Output of a DFT surrogate for real and hypothetical materials.

V3InI (I4/mmm) by ML-DFT (r2SCAN) => intrinsic resistivity at 300 K 93 micro-ohm cm
Ti3Au (Pm-3n) by ML-DFT (r2SCAN) => intrinsic resistivity at 300 K 44.6 micro-ohm cm
InZn2 (P63/mmc) by ML-DFT (r2SCAN) => intrinsic resistivity at 300 K 12.0 micro-ohm cm
Mg8Au2In (C2/m) by ML-DFT (PBEsol) => intrinsic resistivity at 300 K 10.5 micro-ohm cm
ZnGa3Ni4 (P4/mmm) by ML-DFT (r2SCAN) => intrinsic resistivity at 300 K 10.2 micro-ohm cm
Ni4Rh3Si (P4/mmm) by ML-DFT (PBEsol) => intrinsic resistivity at 300 K 14.5 micro-ohm cm
SrTa2Fe2 (I4/mmm) by ML-DFT (r2SCAN) => intrinsic resistivity at 300 K 36.4 micro-ohm cm
MnCu3 (P63/mmc) by ML-DFT (PBEsol) => intrinsic resistivity at 300 K 7.5 micro-ohm cm
Ti3VGa4 (Pmma) by ML-DFT (r2SCAN) => intrinsic resistivity at 300 K 34.8 micro-ohm cm
Mn3Al2Pt15Au2 (P21/m) by ML-PBEsol with spin–orbit coupling => intrinsic resistivity at 300 K 39.4 micro-ohm cm
La3MgNiIrRh (R-3m) by ML-DFT (r2SCAN) => intrinsic resistivity at 300 K 28.5 micro-ohm cm
BaIr2Sn9 (P6/mmm) by ML-DFT (r2SCAN) => intrinsic resistivity at 300 K 75 micro-ohm cm
Ti3MoIr (Cmcm) by ML-DFT (r2SCAN) => intrinsic resistivity at 300 K 32.1 micro-ohm cm
SrAgSi (P-6m2) by ML-DFT (r2SCAN) => intrinsic resistivity at 300 K 23.4 micro-ohm cm
CsKAl2Si2 (P4mm) by ML-DFT (r2SCAN) => intrinsic resistivity at 300 K 76 micro-ohm cm
Dy4Sb7PRu7Rh (F-43m) by ML-DFT (r2SCAN) => intrinsic resistivity at 300 K 81 micro-ohm cm
Mo3Pt (Pm-3n) by ML-PBEsol with spin–orbit coupling => intrinsic resistivity at 300 K 66 micro-ohm cm
Ir6Re7 (R-3) by ML-DFT (PBEsol) => intrinsic resistivity at 300 K 47 micro-ohm cm
Zr3CuTe2 (P63/mmc) by ML-DFT (r2SCAN) => intrinsic resistivity at 300 K 75 micro-ohm cm
Y3Sc3Ga6Ni4Pt8 (Imma) by ML-DFT (r2SCAN) => intrinsic resistivity at 300 K 49 micro-ohm cm
Zr2AuGe4 (Cmcm) by ML-DFT (r2SCAN) => intrinsic resistivity at 300 K 34.4 micro-ohm cm
Ni5SnSi (P4/mmm) by ML-DFT (r2SCAN) => intrinsic resistivity at 300 K 15.0 micro-ohm cm
Si2SnGe3 (P21/m) by ML-PBEsol with spin–orbit coupling => intrinsic resistivity at 300 K 44.6 micro-ohm cm
CaNiAg2 (Cmcm) by ML-DFT (r2SCAN) => intrinsic resistivity at 300 K 11.5 micro-ohm cm